These calculated values have been blurred a little, so none is exact.

We consider 1L-SnSe2 on a MoSi2 (110) electrode (remark: the sheet didn't stay whole), for which the approximate r2SCAN+rVV10 unrelaxed work of adhesion is 4.18 J/m2.
We consider largely disordered AuTl on amorphous HfO2 with 7 O/nm² between them (remark: a learned potential made the glass), for which the approximate r²SCAN unrelaxed W_sep is 2.38 J/m2.
This section concerns W3Ta on amorphous Al2O3 (remark: a learned potential made the glass), whose unrelaxed W_sep in approximate r²SCAN is 2.63 J/m2.
What does approximate r2SCAN+rVV10 give for the unrelaxed work of adhesion of 1L-α-In2Se3 (tetrahedral In down) on a Pt (111) electrode? about 0.6 J/m2.
The unrelaxed work of adhesion obtained with approximate r2SCAN+rVV10 for monolayer PtTe2 on NbSe2 is about 0.02 J/m2.
Approximate r2SCAN+rVV10 | monolayer MoSe2 on TaN(100) | unrelaxed work of adhesion | 0.91 J/m2
Turning to 1L-MoSi2N4 on an As (0001) electrode, the approximate r2SCAN+rVV10 unrelaxed work of adhesion amounts to about 0.4 J/m2.
The value we adopt for the approximate r2SCAN+rVV10 unrelaxed work of adhesion of 1L-MoSe2 on an AuAl2 (111) electrode is about 0.73 J/m2.
This section concerns 1L-SnS on a Mg (0001) electrode, whose unrelaxed work of adhesion in approximate r2SCAN+rVV10 is about 0.6 J/m2.
Note on GaW on amorphous ZrO2 (remark: a learned potential made the glass): unrelaxed W_sep with approximate r²SCAN is about 1.1 J/m2.
The approximate r2SCAN+rVV10 value of the unrelaxed work of adhesion for 1L-MoTe2 on a Td-MoTe2 electrode is 0.28 J/m2.
